Estimates for ideal, clean interfaces

When the cubic MgAg(100)/cubic V<sub>3</sub>Ge(110) interface is calculated with estimated r²SCAN+rVV10, the W<sub>sep</sub> is 2.81 J m⁻².
When an Ag(111)/LiYF<sub>4</sub>(112) stack is calculated with estimated r²SCAN+rVV10 (remark: this method failed a lab check: a work of adhesion's change between two substrates), the W<sub>sep</sub> is 0.37 J m⁻².
We ran estimated r²SCAN+rVV10 on P-3m1 Sc2C(0001) on Im-3m Na(100) and found that its W<sub>sep</sub> is 1.05 J m⁻².
When Pm-3m PrCd(110) on Pa-3 MgSe2(110) is calculated with estimated r²SCAN+rVV10 (remark: this method failed a lab check: work of separation), the W<sub>sep</sub> is 2.26 J m⁻².
When I41/amd MoB(001) on P-3m1 SnS2(0001) is calculated with estimated r²SCAN+rVV10 (remark: this method failed a lab check: work of separation), the W<sub>sep</sub> is 1.61 J m⁻².
We ran estimated r²SCAN+rVV10 on the hexagonal Tm(0001)/rhombohedral CaCN<sub>2</sub>(11-20) interface (remark: this method failed a lab check: work of separation) and found that its W<sub>sep</sub> is 1.37 J m⁻².
We ran estimated r²SCAN+rVV10 on the β-Mo<sub>2</sub>N(101)/SiC(100) (F-43m) interface (remark: this method failed a lab check: work of separation) and found that its W<sub>sep</sub> is 6.05 J m⁻².
When Fm-3m SrO(100) on I-42d AgAlTe2(103) is calculated with estimated r²SCAN+rVV10, the W<sub>sep</sub> is 0.5 J m⁻².
We ran estimated r²SCAN+rVV10 on Fd-3m Si(110) on Pnnm FeP2(010) and found that its W<sub>sep</sub> is 2.26 J m⁻².
When the CrB-type NiB(110)/orthorhombic ScGe(010) interface is calculated with estimated r²SCAN+rVV10, the W<sub>sep</sub> is 3.6 J m⁻².
When the MAX-phase Ti<sub>2</sub>AlN(0001)/orthorhombic Cu<sub>3</sub>Ge(100) interface is calculated with estimated r²SCAN+rVV10, the W<sub>sep</sub> is 4.09 J m⁻².
We ran estimated r²SCAN+rVV10 on Pnma Pd3B(001) on P63/mmc Ti2GaN(10-10) and found that its W<sub>sep</sub> is 2.38 J m⁻².